Approximate values from a learned model for possibly hypothetical materials.

Q: What does ML-r²SCAN give for Zr₃S (space group Pnma, #62)?
A: The unscreened Drude plasma energy is 2.07 eV.

Task: estimate the ML-r2SCAN + SOC result for PtRb₂As₂O₆ (space group P-3, #147).
Answer: spin-orbit-induced spin splitting in the conduction band 0.0 meV

Q: What does ML-r²SCAN give for K2Te2OsSe2O6 (space group P21/m) (at 300 K)?
A: The frequency at which the normalised accumulated lattice thermal conductivity reaches 90% is 158 cm-1.

Q: What does ML-r2SCAN+rVV10 give for Si₃BAs₅ (space group C2/m, #12)?
A: The magnetization M is 0.000 μB/atom.